Ti5MgSn3(10-10) surface [P6_3/mcm, #193] by ML-r2SCAN+rVV10 -> work function 4.4 eV
AgAu4Ga2 [P21/c], (20-1) surface by ML-r2SCAN+rVV10 -> work function 4.7 eV
Ag13Ge2(1 -2 1) surface [P-1, #2] by ML-r2SCAN -> work function 4.5 eV
CuCdHfTe3 [C2/m], (10-1) surface by ML-r2SCAN -> work function 4.2 eV
ZrNb7(1 1 1) surface [P4/mmm, #123] by ML-r2SCAN -> work function 3.9 eV
Mn5S4(2 1 0) surface [I4/m, #87] by ML-r2SCAN+rVV10 -> work function 4.2 eV
Na3Gd3Sb7 [P-6m2], (10-11) surface by ML-r2SCAN -> work function 3.9 eV
SrCdBi2 [I4/mmm], (101) surface by ML-r2SCAN+rVV10 -> work function 3.9 eV
HfZr2InN(1 1 0) surface [P4/mmm, #123] by ML-r2SCAN -> work function 3.4 eV
Ag2GeTe3 [Imm2], (010) surface by ML-r2SCAN+rVV10 -> work function 4.9 eV
FePdTe4(1 1 -3) surface [P2/m, #10] by ML-r2SCAN -> work function 4.9 eV
Fe3Ir2(1 1 0) surface [C2/m, #12] by ML-r2SCAN -> work function 4.3 eV